Estimated by a model fitted to DFT

1. orthorhombic FeAl3Si2(001) grown on cubic Cr(100): ML-r2SCAN+rVV10 ideal work of separation (W_sep) 3.68 J/m²
2. tetragonal MoSi2(101) grown on cubic YH2(111): ML-r2SCAN+rVV10 ideal work of separation (W_sep) 2.1 J/m²
3. hexagonal Tc(0001) grown on tetragonal Co2B(101): ML-r2SCAN+rVV10 ideal work of separation (W_sep) 5.15 J/m²
4. tetragonal Fe2B(001) grown on orthorhombic Ba2ZnSb2(010): ML-r2SCAN+rVV10 (remark: this method failed a lab check: work of separation) ideal work of separation (W_sep) 1.45 J/m²
5. Cmcm YBO3(100) on I41/amd HfSiO4(101): ML-r2SCAN+rVV10 ideal work of separation (W_sep) 2.36 J/m²
6. cubic Ni(111) grown on monoclinic MoO2(010): ML-r2SCAN+rVV10 ideal work of separation (W_sep) 1.78 J/m²
7. orthorhombic LaScO3(100) grown on orthorhombic LaLuO3(100): ML-r2SCAN+rVV10 ideal work of separation (W_sep) 2.8 J/m²
8. orthorhombic Ta5B6(010) grown on cubic PbSe(110): ML-r2SCAN+rVV10 (remark: this method failed a lab check: work of separation) ideal work of separation (W_sep) 1.5 J/m²
9. tetragonal MoO2(100) grown on trigonal MgO2H2(0001): ML-r2SCAN+rVV10 (remark: this method failed a lab check: work of separation) ideal work of separation (W_sep) 0.55 J/m²
10. Immm Ti3B4(001) on P4/mmm NbIr(110): ML-r2SCAN+rVV10 ideal work of separation (W_sep) 4.16 J/m²
11. cubic Ca(100) grown on cubic GaAs(100): ML-r2SCAN+rVV10 (remark: this method failed a lab check: work of separation) ideal work of separation (W_sep) 3.22 J/m²
12. orthorhombic NiSi(111) grown on trigonal SrMg2N2(0001): ML-r2SCAN+rVV10 (remark: this method failed a lab check: work of separation) ideal work of separation (W_sep) 2.07 J/m²